These calculated values have been blurred a little, so none is exact

A complex of W at the Hf position and Sr at the Hf position in ordered Hf₀.₅Zr₀.₅O₂ in Pc, no. 7 (an ordered alloy) was studied in approximate DFT-HSE06, where its pairing energy (positive means attraction) for (Sr_Hf-W_Hf)⁻³ formed from Sr_Hf⁻² + W_Hf⁻¹ equals -0.1 eV.